A fitted model's guesses for real and hypothetical materials (not calculations).

ML-r2SCAN run on amorphous Sn0.54Zn0.41Ge0.05O1.59 (remark: a learned potential made the glass) finished: DC dielectric constant = 14.3
ML-r2SCAN+rVV10 with HSE06 band edges run on Ni3Sn4(100) on HfSe3(001) (remark: this method failed a lab check) finished: Schottky barrier height for electrons = 0.20 eV
ML-r2SCAN run on AlSnAsO4 in R3m, neutral As vacancy, As-rich finished: energy of formation = 3.61 eV
ML-r2SCAN run on triclinic MgAgSnIrF9 in #2 finished: valence-band hole effective mass = 8.8 m0
ML-r2SCAN+rVV10 run on monoclinic Y6AuS3Se2 in #12 finished: bulk modulus = 87 GPa
an ML model of the study of a defect (r2SCAN+rVV10, against HSE06's band edges, with one trapped carrier's self-interaction removed) run on monoclinic GeS2 (germanium disulphide) in #14, cobalt atom occupying a germanium lattice site (Co_Ge) (remark: further charges may be stable) finished: E_form (mid-gap Fermi level, growth conditions favoring the defect) = 1.75 eV
ML-r2SCAN+rVV10 run on monoclinic CrIn3S6(10-1) surface in #11 finished: IP = 5.88 eV
an ML model of the study of a defect (r2SCAN, against HSE06's band edges) run on tetragonal SrAgCuSiTe4 in #82, interstitial sulfur atom (S_i) (remark: further charges may be stable) finished: E_form (mid-gap Fermi level, growth conditions favoring the defect) = 1.50 eV
ML-r2SCAN on a learned potential's paths run on monoclinic CaIrO3 (calcium iridate) in #15, oxygen vacancy (V_O) diffusion, path: the easiest finished: diffusion barrier = 1.98 eV
ML-r2SCAN+rVV10 run on Ag2ZnSnS4(001)/AlAs(110) junction (remark: this method failed a lab check) finished: ideal work of separation = 0.47 J/m2
ML-r2SCAN+rVV10 run on R32 Ni3Se2(10-11) on 4H SiC(11-20) (remark: this method failed a lab check) finished: ideal work of separation = 1.59 J/m2
ML-r2SCAN+rVV10 run on Zn2Al2PN5 in Pna21 finished: G = 117 GPa
ML-r2SCAN run on tetragonal WFe6Si in #123, Fe–W antisite pair, charge: 0 finished: energy cost of swapping two nearby atoms = -0.26 eV
ML-HSE06 run on Ba2TiS4 in P21/m, Ta on Ti's site (remark: further charges may be stable) finished: E(+1/0) - E_VBM = 2.81 eV
ML-r2SCAN with HSE06 band edges run on SrCaSi in Pnma, Cr on Ca's site (remark: further charges may be stable) finished: E(0/−1) - E_VBM = 0.51 eV
ML-r2SCAN run on amorphous Si0.75Mg0.16B0.09O1.795 (remark: a learned potential made the glass) finished: DC dielectric constant = 4.60